| Crystal | Symmetry | System | Method | Remark | Donor level (+1/0) above E_v [eV] |
|---|---|---|---|---|---|
| caesium selenocyanate | Pnma | V_{C} | ML-DD-RSH-CAM | further charges may be stable | 1.59 |
| C2CdN2O2 | P-3m1 | Te_{N} | ML-r2SCAN with HSE06 band edges | further charges may be stable | 3.00 |
| calcium ferrite-type strontium indium oxide | - | Sb_{In} | ML-HSE06 | further charges may be stable | 3.19 |
| zirconium orthosilicate | I41/a | Al_{Zr} | ML-r2SCAN with HSE06 band edges | further charges may be stable | 0.78 |